Estimates for ideal, clean interfaces

With surrogate r²SCAN+rVV10, we obtain for Fm-3m nickel disilicide (111) on top of Pmn21 silver thiophosphate (010) (remark: this method failed a lab check: work of separation) a work of separation W_sep of 1.2 J/m2. Calculations on P4/mmm TaRu(101) on top of Fm-3m potassium iodide (110) with surrogate r²SCAN+rVV10 (remark: this method failed a lab check: work of separation) yield a work of separation W_sep of 0.6 J/m2. With surrogate r²SCAN+rVV10, we obtain for the titanium nitride (001)–lanthanum(001) interface (remark: this method has passed no lab check, and failed one on pairs that react) a work of separation W_sep of 1.6 J/m2. Calculations on Pb(111) on OsO2(110) (rutile structure) with surrogate r²SCAN+rVV10 (remark: this method has passed no lab check, and failed one on pairs that react) yield a work of separation W_sep of 1.4 J/m2. With surrogate r²SCAN+rVV10, we obtain for R-3m LiPb(10-11) on top of R-3m RbErO2(0001) (remark: this method failed a lab check: work of separation) a work of separation W_sep of 0.3 J/m2. Calculations on P63/mmc V2AlC(0001) on P-62m Pt2Ge(10-10) with surrogate r²SCAN+rVV10 yield a work of separation W_sep of 4.9 J/m2. Calculations on Fm-3m iridium(111) on top of R-3m PtCoO2(01-12) with surrogate r²SCAN+rVV10 yield a work of separation W_sep of 2.9 J/m2. Calculations on Pm-3m CoAl(110) on R-3m Sr2NBr(10-14) with surrogate r²SCAN+rVV10 (remark: this method failed a lab check: work of separation) yield a work of separation W_sep of 1.1 J/m2. With surrogate r²SCAN+rVV10, we obtain for P4/nmm bismuth oxyfluoride (001) on top of Fm-3m chromium nitride (100) a work of separation W_sep of 1 J/m2. Calculations on Pm-3m Pd3Sn(111) on top of Pm-3m trinickel silicide (100) with surrogate r²SCAN+rVV10 yield a work of separation W_sep of 3.9 J/m2. With surrogate r²SCAN+rVV10, we obtain for P4/mmm iron platinum (101) on top of R-3c iron borate (0001) (remark: this method failed a lab check: work of separation) a work of separation W_sep of 1.1 J/m2. With surrogate r²SCAN+rVV10, we obtain for R-3m PtCoO2(0001) on top of P6/mmm LaZn5(0001) a work of separation W_sep of 5 J/m2.